Estimates, from a fitted model

# ML-estimated melting temperature [K]; ML-estimated Young's modulus [GPa]; ML-estimated formation enthalpy [eV atom⁻¹]; ML-estimated bulk modulus K [GPa]
Mn3Sb2Se2: 1117 56 -0.47 39.2
CrFPt: 1468 142 -1.38 144
BrO: 270 14.8 -0.07 8.9
AgReSe₄ (I4₁/a, tetragonal): 940 42.7 -0.22 42.1
chromium trisulfide: 1117 90 -0.63 48.6
PN₀.₇₇O₀.₂₅: 827 72 -0.43 41.6
Pd₁₃Zn₁₂₆: 871 115 -0.20 93
MnS₄Tm (I4₁/amd, tetragonal): 1399 76 -1.32 60
Co₁₃Zr₅₇: 1391 88 -0.22 100
I₆Li₃Nd: 800 23.4 -1.51 17.9
CaRb₂Si₅Te₁₂: 867 22.3 -0.52 17.2
dichlorine monoxide: 228 13.7 0.02 8.8
Ho₂₆In₉Pb₈: 1656 94 -0.62 60
FePdSb: 1168 91 -0.28 109
Ho₃Pd₆Pt₂: 1898 177 -0.90 153
H₃O₄V (P2₁2₁2₁, orthorhombic): 532 47.5 -1.56 28.9